# Predictions of a model fitted to DFT for possibly hypothetical materials

According to ML-r2SCAN, Si43Ti57 glass (2.725 g/cm3) (remark: a learned potential made the glass) has a static relative permittivity ε_r of 17.6.
According to ML-r2SCAN, the (100) surface of NaNb3O8 (P21/c) has an ionisation energy of 7.00 eV.
At the ML-HSE06 with spin–orbit coupling level, Cd0.5Zn0.5S/Al0.875In0.125P grown on GaAs(001) (remark: this method failed a lab check) shows a CBO (second layer relative to the first layer) of 0.18 eV.
At the ML-HSE06 level, the Cu vacancy in wurtz-stannite Cu2MnS4Si (remark: further charges may be stable) shows a (0/-) level relative to the valence band maximum of 0.16 eV.